Estimates, from a fitted model

ML-estimated band gap [electron-volts]:
Cu2SrCl2S6: 2.05
Na0.94K0.06FeAs: 0.45
Y2HfO5: 5.40
Sb13Se17Br3: 1.25
CsGeS0.15Se2.85: 1.98
Gd2Se5O13: 4.66
Na0.97Cs0.03Cl: 8.41
Al0.49In0.51P: 2.30
In(ClO3)3: 6.18
InAs0.47Sb0.53: 0.12
K2I6Pt0.9Pd0.1 (P4/mnc, #128): 1.25
ErBaGaO4: 4.97
Tb1.3Sc0.7Se3: 1.14
RbIn7Se11: 1.77
BaNd2W5O14: 0.94
CaTiSe3: 0.34
CsS0.94Se0.06: 2.42
Ca2AlGa2Si2H5: 1.48
Ca6Yb2Ti4S17: 1.15
CaFe2HBr6Cl: 3.17
BaCe2Se4 (I-43d, #220): 1.84
Cs2KI3: 5.76
TlSb0.99Ge0.01Te3: 0.39
Nd(InO2)3: 3.17
YTmO3 (Pnma, #62): 6.05
LiCaHoCl6: 6.89
KGd2CuS4: 2.04
Ba3Ho2(AsS4)4: 2.48
NdTa0.3Sb0.7O4: 4.11
Er0.75Sc0.25PO4: 7.17
SbTeF: 1.31
Si0.084Ge0.891Sn0.0248Mg0.0003: 0.69